Estimates, from a fitted model

For each compound: ML-estimated characteristic Debye temperature [kelvin]; ML-estimated thermal conductivity [W/(m K)]
Zr4Nb5P4 = 440 19.2
HfGeMo = 360 14.0
LuMnB2 = 540 11.6
Ba3B2Ga7 = 280 11.3
HfGaPd2 = 190 8.2
LaNbAsO = 300 3.84
MnPt2Te2 = 180 10.0
SrSi12Pt4 = 300 11.6
Zr2.5Ni2Si0.5 = 340 12.1
LuGa5Mn = 320 25.5
Ti3Te0.66Ga0.34 = 300 2.96
Eu0.2Ba0.8 = 110 1.83
ZrCu2Sb2 (space group P4/nmm, #129) = 270 15.7
BaMg2Al9 = 410 25.5
Ga0.2Au0.8 = 140 29.4
BiI3Cl6 = 110 0.54
IrGe3 = 290 9.0
LuBiN4 = 300 4.39
OsPd3 = 340 57
SiBiS = 180 3.04
AsBiCoO = 220 10.9
Ba3As2ZnO9 = 340 1.93
Ni0.3Au0.7 = 210 92
Y0.99Ir0.01Co6Ge6 = 480 16.8
Au3Ge5Ho2 = 230 9.9
Na0.8Li0.2BO2 = 500 2.10
CuLa = 170 20.1
Hf2MnAgRu12 = 380 17.0
GdYTiNbV = 230 9.0
Bi2Ni1.05Rh2.45S2 = 190 7.2
RhPt4In = 260 25.2